# Machine-learning estimates for real and hypothetical materials (not calculations)

Q: What does ML-r²SCAN and r²SCAN+rVV10 give for Bi2Te2Se (P21/m)?
A: The static dielectric constant is 94.